Approximate values: calculated results with some random noise added.

Going by approximate DFT (r2SCAN), the migration barrier (in all three dimensions) for S migration by the vacancy mechanism in Y2O3 (Ia-3, bixbyite, on O's site, paired with a vacancy of O, charge +2) should be about 3.25 eV.
Note that the approximate DFT (r2SCAN) top of the highest hop in which the guest moves for diffusion of nickel-site magnesium via nickel vacancies in fcc nickel (#225) is about 0.22 eV.
The segregation energy (from the interior of Si0.25Ge0.75) that approximate DFT (r2SCAN) assigns to Mg in place of Ge or Si at the interface of Ge on Si0.25Ge0.75(001) (1.59×10¹⁴ per cm²) (remark: the alloy is an ordered stand-in) is about -0.2 eV.
Approximate r2SCAN+rVV10 with HSE06 band edges puts the valence offset (film less substrate) for a hexagonal WSe2(0001)/orthorhombic SrCO3(001) junction at 0.88 eV.
Density functional theory with approximate hybrid DFT (HSE06) puts the binding energy (positive if they attract) (between neutral defects) for silicon incorporated on the aluminum sublattice adjacent to titanium incorporated on the aluminum sublattice in alpha-alumina at 1.87 eV.
Approximate hybrid DFT (HSE06) predicts the migration barrier (along [0 1 0]) for diffusion of oxygen-site nitrogen via oxygen vacancies in θ-alumina (#12, q = +1) to be 2.81 eV.
